Surrogate-model predictions

[estimated HSE06] monoclinic HfO2, substitutional Y on the Hf sublattice paired with a missing Hf atom (remark: shallow levels aren't counted): transition level above valence band (-1/-3) = 2.16 eV
[ML-predicted HSE06] α-Al2O3 (space group R-3c), magnesium on the aluminum site next to an iron atom at an interstitial site (remark: shallow levels aren't counted): +2/+1 level relative to the VBM = 2.06 eV